Values estimated by a neural network for possibly hypothetical materials

ML-r²SCAN on a learned potential's paths predicts that v_{Fe} migration in inverse Heusler Fe2RhGe (path: the easiest) has a migration energy barrier of 0.90 eV.

ML-r²SCAN on a learned potential's paths predicts that v_{O} migration in Mg3Ga6SnMo2O18 [P-1] (ion charge: -2, path: the easiest) has a migration energy barrier of 1.06 eV.

ML-r²SCAN on a learned potential's paths predicts that v_{Sc} migration in Cu2ScAlO4 [C2/m] (ion charge: 2, path: the easiest) has a migration energy barrier of 1.59 eV.

ML-r²SCAN on a learned potential's paths gives v_{P} migration in NaPdPS4 [I4/mcm] (ion charge: 1, path: the easiest) a migration energy barrier of 1.09 eV.

ML-HSE06 on a learned potential's paths predicts that v_{O} migration in Sr8ZrTi7O24 [I4mm] (ion charge: -2, path: the easiest) has a migration energy barrier of 0.59 eV.

ML-r²SCAN on a learned potential's paths gives Ni migration by the vacancy mechanism in Ni [P63/mmc] (path: the easiest) a migration energy barrier of 0.94 eV.

ML-r²SCAN on a learned potential's paths gives v_{Al} migration in LaMg4Sc6AlS16 [P-1] (ion charge: 2, path: the easiest) a migration energy barrier of 1.47 eV.

ML-r²SCAN+rVV10 on a learned potential's paths predicts that S migration by the interstitial mechanism in CdZnS2 [R3m] (path: the easiest) has a migration energy barrier of 0.44 eV.

ML-HSE06 on a learned potential's paths predicts that v_{Sr} migration in Sr7CaCu4O12 [Immm] (ion charge: 2, path: the easiest) has a migration energy barrier of 1.44 eV.

ML-r²SCAN on a learned potential's paths predicts that v_{In} migration in In2(HfN2)3 [R3] (ion charge: 3, path: the easiest) has a migration energy barrier of 1.59 eV.

ML-HSE06 on a learned potential's paths gives P_{i} diffusion in Be2GaP [I-42d] (path: the easiest) a migration energy barrier of 0.90 eV.

ML-r²SCAN on a learned potential's paths predicts that Ni migration by the interstitial mechanism in Y5Mg55Zn2Ni3 [R-3m] (path: the easiest) has a migration energy barrier of 0.77 eV.

ML-HSE06 on a learned potential's paths predicts that v_{Cd} migration in BaSrCdAsP [Cmc21] (ion charge: 3, path: the easiest) has a migration energy barrier of 1.22 eV.

ML-r²SCAN on a learned potential's paths gives Se_{i} diffusion in Gd4O4Se3 [Cm] (ion charge: 2, path: the easiest) a migration energy barrier of 0.34 eV.

ML-r²SCAN on a learned potential's paths gives Pd_{i} diffusion in ScPd2B [P6222] (path: the easiest) a migration energy barrier of 0.34 eV.

ML-r²SCAN+rVV10 on a learned potential's paths gives v_{S} migration in MgGa2S6 [P212121] (path: the easiest) a migration energy barrier of 0.85 eV.

ML-r²SCAN on a learned potential's paths gives v_{Ru} migration in ORu [Pm-3m] (path: the easiest) a migration energy barrier of 2.16 eV.

ML-r²SCAN on a learned potential's paths gives v_{Fe} migration in FeInCuO4 [R3m] (ion charge: 2, path: the easiest) a migration energy barrier of 1.40 eV.

ML-r²SCAN+rVV10 on a learned potential's paths predicts that v_{Zn} migration in Sr2ZnSb2 [Ibam] (ion charge: 2, path: the easiest) has a migration energy barrier of 1.21 eV.

ML-r²SCAN on a learned potential's paths predicts that O migration by the vacancy mechanism in YLaO3 [Ibca] (charge: -2, path: the easiest) has a migration energy barrier of 0.80 eV.

ML-HSE06 on a learned potential's paths predicts that Ba migration by the interstitial mechanism in BaGeN2 [Pna21] (charge: 2, path: the easiest) has a migration energy barrier of 0.37 eV.

ML-HSE06 on a learned potential's paths gives Ag_{i} diffusion in AgVP2O6 [P1] (ion charge: 1, path: the easiest) a migration energy barrier of 0.28 eV.

ML-HSE06 on a learned potential's paths predicts that Nd migration by the vacancy mechanism in Nd2O3 [Ia-3] (charge: 3, path: the easiest) has a migration energy barrier of 2.36 eV.

ML-HSE06 on a learned potential's paths gives v_{As} migration in Sr3AsP [Pnma] (ion charge: 1, path: the easiest) a migration energy barrier of 1.58 eV.

ML-r²SCAN on a learned potential's paths predicts that v_{Sr} migration in Sr5Ta4O15 [P-3m1] (ion charge: 2, path: the easiest) has a migration energy barrier of 0.77 eV.

ML-r²SCAN+rVV10 on a learned potential's paths predicts that Ag migration by the vacancy mechanism in AgIn3As2Te2 [P-4m2] (charge: 1, path: the easiest) has a migration energy barrier of 0.83 eV.

ML-r²SCAN on a learned potential's paths gives N_{i} diffusion in Zr3CdN [Pm-3m] (path: the easiest) a migration energy barrier of 1.63 eV.

ML-r²SCAN+rVV10 on a learned potential's paths gives v_{Ge} migration in Ge(NO3)2 [P21/c] (ion charge: 2, path: the easiest) a migration energy barrier of 1.61 eV.

ML-r²SCAN on a learned potential's paths gives v_{N} migration in yttrium nitride [P-6m2] (path: the easiest) a migration energy barrier of 1.95 eV.

ML-HSE06 on a learned potential's paths predicts that v_{Sc} migration in Sc3BiN [Pm-3m] (ion charge: 2, path: the easiest) has a migration energy barrier of 1.20 eV.

ML-r²SCAN on a learned potential's paths gives Ni migration by the vacancy mechanism in I2Ni3 [I4/mmm] (path: the easiest) a migration energy barrier of 1.13 eV.

ML-r²SCAN on a learned potential's paths predicts that v_{O} migration in La3NdO6 [R-3] (ion charge: -2, path: the easiest) has a migration energy barrier of 0.75 eV.